# A fitted model's guesses for possibly hypothetical materials (not first-principles results)

Formula, Method, Remark, Schottky barrier height for electrons [eV]
c-BN(001) contacted by Li, ML-r²SCAN with HSE06 band edges, this method failed a lab check, 3.0
diamond(001) contacted by In, ML-r²SCAN with HSE06 band edges, this method failed a lab check, 4.5
O-terminated diamond(111) contacted by Ni3Al, ML-r²SCAN with HSE06 band edges, this method failed a lab check, 3.8
"Si(110) contacted by TiB2, with In segregation", ML-r²SCAN with HSE06 band edges, this method failed a lab check, 0.5